Machine-learning estimates, not calculations

| Formula | Symmetry | Case | Theory | Result |
|---|---|---|---|---|
| monoclinic HfO2 | P21/c | Fe_Hf-N_O pair | ML-estimated HSE06 | defect-pair binding energy for Fe_Hf(-1) + N_O(+4) → Fe_Hf–N_O(+3) 2.15 eV |
| hexagonal GaN | - | nearest-neighbor pair of Hf at a Ga site and C in place of one N atom | surrogate HSE06 | complex binding energy, C_N(0) + Hf_Ga(+1) → C_N–Hf_Ga(+1) 0.03 eV |